1. tetragonal CaCo$_{2}$SiB [I4mm, No. 107]: ML-r²SCAN intrinsic resistivity at 300 K 13.1 μΩ·cm
2. tetragonal CsZnBiSb [I4/mmm, No. 139]: ML-r²SCAN intrinsic resistivity at 300 K 55 μΩ·cm
3. orthorhombic HfZrSiN$_{4}$ [Imma, No. 74]: ML-r²SCAN intrinsic resistivity at 300 K 55 μΩ·cm
4. trigonal Pd$_{5}$Ti$_{4}$Si$_{2}$ [P$\bar{3}$m1, No. 164]: ML-r²SCAN intrinsic resistivity at 300 K 130 μΩ·cm
5. hexagonal Zr$_{5}$Ta$_{4}$Al$_{6}$Os$_{2}$C$_{15}$ [P$\bar{6}$2m, No. 189]: ML-r²SCAN intrinsic resistivity at 300 K 58 μΩ·cm
6. rhombohedral Fe$_{3}$Si$_{2}$ [R$\bar{3}$m, No. 166]: ML-PBEsol+SOC intrinsic resistivity at 300 K 64 μΩ·cm
7. hexagonal Cs$_{3}$Mg$_{2}$Ni$_{9}$Ag$_{4}$ [P6/mmm, No. 191]: ML-r²SCAN intrinsic resistivity at 300 K 25.5 μΩ·cm
8. tetragonal Ir$_{5}$Sn$_{7}$ [P$\bar{4}$n2, No. 118]: ML-r²SCAN intrinsic resistivity at 300 K 79 μΩ·cm
9. tetragonal Sc$_{4}$Ni$_{3}$Zn [P4/mmm, No. 123]: ML-r²SCAN intrinsic resistivity at 300 K 15.9 μΩ·cm
10. tetragonal ScHfZnGa$_{3}$Al$_{10}$ [P4mm, No. 99]: ML-r²SCAN intrinsic resistivity at 300 K 12.1 μΩ·cm
11. TmSnBiPd4Au [C2221]: ML-r²SCAN intrinsic resistivity at 300 K 27.3 μΩ·cm
12. monoclinic Nb$_{2}$Se$_{3}$ [C2/m, No. 12]: ML-r²SCAN intrinsic resistivity at 300 K 215 μΩ·cm
13. tetragonal Ti$_{23}$N$_{40}$ [I4/mmm, No. 139]: ML-r²SCAN intrinsic resistivity at 300 K 76 μΩ·cm
14. monoclinic Cd$_{2}$CaPt$_{2}$N$_{2}$ [P2$_{1}$/m, No. 11]: ML-r²SCAN intrinsic resistivity at 300 K 21.6 μΩ·cm
15. Y6CTe5 [C2/m]: ML-r²SCAN intrinsic resistivity at 300 K 69 μΩ·cm
16. trigonal LaYPt$_{2}$Si$_{2}$ [P$\bar{3}$m1, No. 164]: ML-r²SCAN intrinsic resistivity at 300 K 32.6 μΩ·cm